Properties predicted by machine learning for known or invented materials.

BaReO4Cl [Pmn2_1, #31], (110) surface by ML-DFT (r2SCAN) → ionization potential 7.54 eV
amorphous Al0.7Ga0.3O1.5 on InGaAs2 by ML-r²SCAN with hybrid band edges (remark: a learned potential made the glass; this method failed a lab check) → electron barrier 2.09 eV
Sc12C5N [C2/m, #12], (001) surface by an ML model of the study of adsorption in HSE06+D4 (starting from r²SCAN's structures) → adsorption energy of CO by HSE06+D4 -3.03 eV
hafnium oxide (HfO2) [P2_1/c, #14], Nb_Hf, at the defect's most favorable μ limit by ML-r²SCAN with HSE06 band edges (remark: further charges may be stable) → formation energy with Fermi level in mid gap 0.23 eV
cadmium beryllium selenide (CdBe2Se3) [Fdd2, #43], H_i, at the defect's most favorable μ limit by ML-r²SCAN with HSE06 band edges (remark: further charges may be stable) → formation energy with Fermi level in mid gap 2.03 eV
Ag2CdGeS4 [Pc, #7], silver–cadmium anti-site defect pair, charge: 0 by ML-DFT (r2SCAN) → energy to exchange two nearby atoms 0.27 eV
interface between Si0.8Ca0.2O1.8 and GaN by ML-r²SCAN with hybrid band edges (remark: a learned potential made the glass; this method failed a lab check) → electron barrier 3.57 eV
Pt7Cu deposited on ZnO(0001) by ML-r²SCAN with HSE06 band edges (remark: this method failed a lab check) → electron barrier 1.01 eV
CuAgNiF6 [P-1] by ML-r²SCAN+U → hole mass 4.3 m_e
1L MoS2 supported on WSi2(110) by ML-r²SCAN+rVV10 → unrelaxed work of separation 0.95 J/m²
Y4GaCTe [Cmcm, #63] by ML-DFT (r2SCAN) → bulk modulus 71 GPa
gallium tin fluoride (GaSnF7) [P2_1, #4] by ML-DFT (r2SCAN) (remark: without LO-TO splitting) → highest zone-center phonon 696 cm-1
cesium gadolinium beryllium fluoride (CsGdBeF6) [P2_1/m, #11] by ML-r²SCAN+rVV10 → bulk modulus 51.7 GPa
Ga16BiAs15 [I-43m] by ML-DFT (r2SCAN) (remark: without LO-TO splitting) → highest zone-center phonon 261 cm-1
calcium molybdenum oxide (CaMoO4) [P2/c, #13] by ML-HSE06, on the structure from r²SCAN+U → electronic permittivity in HSE06 4.00
a-SiO2/(Na,Rb)Ox/a-HfO2 (Na:Rb = 75:25 in the interlayer) by ML-DFT (r2SCAN) (remark: a learned potential made the glass; this method failed a lab check; the HfO2 is largely crystalline) → threshold shift -1.846 V
amorphous Ga56Hf30Zr14 oxide by ML-r²SCAN+rVV10 (remark: a learned potential made the glass) → formation energy -2.81 eV/atom
strontium indium niobium oxide (Sr2InNbO6) [P2_1/c, #14], Ti_Nb by ML-r²SCAN with HSE06 band edges (remark: further charges may be stable) → transition level above valence band (0/-1) 1.14 eV
K2PtBr3F [Amm2, #38] by ML-r²SCAN+rVV10 → electron effective mass 0.71 m_e
titanium tin sulfide (TiSnS) [Pbca, #61], (001) surface by ML-DFT (r2SCAN) → surface energy 0.46 J/m2
Sr3GaN3(0001)/AlP(100) junction by ML-r²SCAN+rVV10 with HSE06 band edges → valence offset (film less substrate) -0.52 eV
amorphous indium zinc gallium tin oxide (Zn/(In+Zn+Ga+Sn) = 0.18, Ga/(In+Zn+Ga+Sn) = 0.15, Sn/(In+Zn+Ga+Sn) = 0.13) by ML-r²SCAN+rVV10 (remark: a learned potential made the glass) → density 6.46 g/cm³
nickel scandium oxide (Ni2Sc2O5) [Pna2_1, #33] by ML-r²SCAN and HSE06 → electronic permittivity 4.33
amorphous SiO2/HfO2 with an oxide layer of 50% La and 50% Ta by ML-DFT (r2SCAN) (remark: a learned potential made the glass; this method failed a lab check; the HfO2 is largely crystalline) → threshold shift -0.363 V